These calculated values have been blurred a little, so none is exact

Calculations on Ti migration by the interstitial mechanism in Ge [Fd-3m] (diamond-cubic, charge +1, unpaired electrons: 3) with approximate HSE06 hybrid DFT yield a migration energy (E_m) for three-dimensional transport of 1.41 eV.

Calculations on La migration by the vacancy mechanism in BN [F-43m] (zinc-blende, on B's site, paired with a vacancy of B, charge -3) with approximate r2SCAN meta-GGA yield a migration energy (E_m) for three-dimensional transport of 4.94 eV.

Calculations on interstitial Pd diffusion in tetragonal TiSrO3 (q=+2) with approximate HSE06 hybrid DFT yield a migration energy (E_m) for three-dimensional transport of 3.24 eV.

With approximate HSE06 hybrid DFT, we obtain for migration of the N_{O}–V_{O} pair in α-quartz GeO2 (q=-1) (remark: At the highest saddle the closed shell isn't the lowest electronic state) a migration energy (E_m) for three-dimensional transport of 3.93 eV.